Machine-learning estimates, not calculations

- β-Ga2O3, interstitial Be atom with the In_Ga substitutional defect as its nearest neighbour: surrogate HSE06 binding energy for all-neutral constituents 0.19 eV
- HfO2 in Pca21, vacant hafnium site beside nitrogen on the oxygen site: ML-HSE06 complex binding energy, N_O(-1) + v_Hf(-2) → N_O–v_Hf(-3) 1.45 eV
- wurtzite GaN, Co interstitial beside Cl in place of one N atom: ML-estimated HSE06 binding energy (positive if they attract) (between neutral defects) 0.24 eV
- α-Al2O3 in R-3c, V_Al-O_i complex: estimated HSE06 binding energy of the pair in charge state +3 1.71 eV
- wurtzite AlN, complex of iron at an aluminum site and manganese in place of one aluminum atom: estimated HSE06 binding energy of the complex formed via Fe_Al(0) + Mn_Al(+2) → Fe_Al–Mn_Al(+2) -0.01 eV
- silicon, single F interstitial immediately neighbouring a single Cu interstitial: ML-estimated HSE06 defect-pair binding energy for Cu_i(+1) + F_i(-1) → Cu_i–F_i(0) 0.86 eV
- Hf0.5Zr0.5O2 in hafnia's polar orthorhombic form, with Hf and Zr in alternate (001) planes, C_Hf-W_Hf pair: ML-HSE06 binding energy (positive if they attract) (C_Hf(0) + W_Hf(0) → C_Hf–W_Hf(0)) 0.51 eV